ML estimates for known or invented materials (not simulated directly)

tetragonal Ga2In2Sc (space group I4/mmm) by ML-r²SCAN => reflectance at 550 nm 67.3 %